| Crystal | Functional | Remark | Electron barrier [eV] |
|---|---|---|---|
| C2/m NbAs2(001) on Pbcm CaNb2O4(010) | ML-r2SCAN+rVV10 with HSE06 band edges | this method failed a lab check | 1.96 |
| tetragonal NbPd<sub>3</sub>(001)/monoclinic GdTaO<sub>4</sub>(001) contact | ML-r2SCAN+rVV10 with HSE06 band edges | this method failed a lab check; 4f levels left out | 1.38 |
| TiSi<sub>2</sub>(010) [Cmcm]/tetragonal HgCdTe<sub>2</sub>(001) [zincblende (100)] contact | ML-r2SCAN+rVV10 with HSE06 band edges | this method failed a lab check | -0.33 |
| tetragonal Pt<sub>2</sub>Si(100)/cubic BaO(100) contact | ML-r2SCAN+rVV10 with HSE06 band edges | this method failed a lab check | 1.62 |
| hexagonal YSi<sub>2</sub>(10-11)/hexagonal WSe<sub>2</sub>(0001) contact | ML-r2SCAN+rVV10 with HSE06 band edges | this method failed a lab check | 0.40 |
| Fm-3m NbN(100) on Fm-3m CaTe(100) | ML-r2SCAN+rVV10 with HSE06 band edges | this method failed a lab check | 0.42 |
| cubic Ir(110)/cubic LiCl(100) contact, fit 2 | ML-r2SCAN+rVV10 with HSE06 band edges | this method failed a lab check | 3.84 |
| cubic V<sub>3</sub>Ge(110)/tetragonal BaTe<sub>3</sub>(100) contact | ML-r2SCAN+rVV10 with HSE06 band edges | this method failed a lab check | 0.88 |
| cubic Pt(111)/hexagonal CaIn<sub>2</sub>P<sub>2</sub>(10-10) contact | ML-r2SCAN+rVV10 with HSE06 band edges | this method failed a lab check | 1.50 |
| hexagonal Ti<sub>2</sub>GaC(0001)/tetragonal Sr<sub>3</sub>Ti<sub>2</sub>O<sub>7</sub>(001) contact | ML-r2SCAN+rVV10 with HSE06 band edges | this method failed a lab check | -0.09 |
| monoclinic TaAs<sub>2</sub>(100)/tetragonal CuInS<sub>2</sub>(101) contact | ML-r2SCAN+rVV10 with HSE06 band edges | this method failed a lab check | 0.29 |
| Fm-3m Co2FeSi(111) on F-43m BAs(111)A, fit 3 | ML-r2SCAN+rVV10 with HSE06 band edges | this method failed a lab check | 1.23 |